Estimates, from a fitted model

Columns: ML-estimated formation enthalpy [eV atom⁻¹]; ML-estimated bulk modulus [GPa]; ML-estimated thermal conductivity [W/(m K)]; ML-estimated shear modulus [GPa]
As8O15 (P-1, #2) = -1.37 29.2 2.9 17.0
Ta5C3 = -0.71 286 51 161
Ba3Ca2Lu3Cl19 = -2.73 30.3 0.80 13.8
Al3Ru = -0.53 130 10 79
Sr2Al5 = -0.26 50 20 33.9
Cr2.04Se2.94O0.06 = -0.72 65 2.5 37.3
C2/m Co2Ti2O7 = -2.37 172 5.0 79
Rb2H2SO5 = -1.76 25.0 0.9 10.4
PdGe4 = -0.17 103 20 39.1
NdFeS3 = -1.50 79 1.6 36.7
InICl2 = -1.09 15.4 0.9 7.7
Cd0.77Cu0.23S = -0.65 61 3.6 18.7
Br3Lu = -2.12 17.7 1.5 9.2
CdTl2GeTe3.84S0.16 = -0.31 22.0 0.40 10.5
NaMnH2CO5 = -1.64 51 1.9 24.8
Cs8Ga6O49 = -0.72 22.5 1.3 10.2
LiCaAsO4 = -2.45 72 3.5 39.2
Ag3AlF6 = -2.23 67 1.0 18.6
Nb0.5Mo2.5O6 = -2.20 223 5.4 92
Na6NiB2CN6 = -0.57 48.6 2.7 22.3
Sm3NbH8 = -0.62 81 15 44.9
Na2I = -0.95 14.2 6.7 6.6
GeSO4 = -1.54 20.9 4.0 16.0
TiC0.864B0.096 (Fm-3m, #225) = -0.96 232 33 180
Cu8GeTe6 = -0.14 57 1.1 22.2
Sr2Se3 = -1.78 41.1 1.2 20.7
TePd3 = -0.31 131 10 24.6
ScIn = -0.54 67 31 29.5
GeRhP2 = -0.45 139 12 72
Ca2ZnFe3Si5O16 = -2.79 123 2.9 56
RbCe5Sn4Pb = -0.73 40.7 0.76 22.9